YCo4Ge2 (110) (No. 136)
functional: ML-r2SCAN
work function φ: 3.64 eV